Estimates, from a fitted model

As discussed, the ML-estimated highest phonon frequency of Pt3VSe6 (space group Cmmm, no. 65) is 290 cm⁻¹.